In place of calculations or measurements, all entries below give a machine-learned model's estimate of what the named method would yield. Some random noise has been added.

In estimated HSE06, the pair binding strength (energy by which the neutral pair lies below its separate neutral constituents) associated with interstitial Hf directly beside a substitutional Ga atom in germanium is 1.68 eV.
At the estimated HSE06 level, the pair stabilization energy (energy saved by combining two neutral defects into a neutral complex) for Ge containing the Ta_i defect and the W interstitial as nearest neighbours is 1.5 eV.
Estimated neutral complex binding energy for the Zr interstitial paired with C substituting for Ge at nearest-neighbour distance in germanium (estimated HSE06): 1.1 eV.
For substitutional C on the Ge site and one Cu atom in place of a host Ge atom on neighbouring sites in Ge, estimated HSE06 gives the defect-pair binding energy (all species neutral, positive for attraction) as 0.4 eV.
We report the estimated HSE06 stepwise interstitial binding energy for the complex formed when one Mo atom in an interstitial position joins a dopant-vacancy complex of composition Ga2V in silicon (remark: all defects neutral) as 2.2 eV.
Turning to Ta at an interstitial site immediately neighbouring the Be_Si substitutional defect in SiGe, ordered as zinc blende (the real alloy is random), the estimated HSE06 neutral-pair binding energy (positive when the pair is more stable than its separate neutral parts) amounts to 2.2 eV.
The short answer is that the estimated HSE06 association energy (energy released on pairing, with all species neutral) for a pair of adjacent defects in germanium comprising a substitutional Li atom and a single Si atom replacing Ge is about 0.30 eV.
Estimated HSE06 puts the pair binding strength (energy by which the neutral pair lies below its separate neutral constituents) for Mo substituting for Si paired with Mn at a site normally held by Si at nearest-neighbour distance in silicon at about 1.9 eV.
When a defect pair in SiGe (F-43m) with the Cd-on-Ge substitution next to the Si vacancy (remark: all defects neutral) is treated with estimated HSE06, the defect-pair binding energy is about 2.3 eV.
Estimated HSE06 predicts the defect-defect binding energy for the first-neighbour pair formed by Re occupying one Ge site and Sb at a site normally held by Si in SiGe, ordered as zinc blende (the real alloy is random) (remark: all defects neutral) to be about 1.05 eV.
In the case of interstitial C added to the Sn4V complex in Ge (Fd-3m) (remark: all defects neutral), the interstitial trapping energy from estimated HSE06 is 3.8 eV.
The pair dissociation energy (energy needed to split the neutral pair into isolated neutral defects) obtained with estimated HSE06 for a substitutional Fe atom directly beside a substitutional Fe atom in silicon is about 0.8 eV.
Modelling silicon containing an interstitial Mo atom attached to a monovacancy with two Te substituted in its first shell (remark: all defects neutral) with estimated HSE06, one finds that the interstitial-to-cluster binding energy is 2.0 eV.
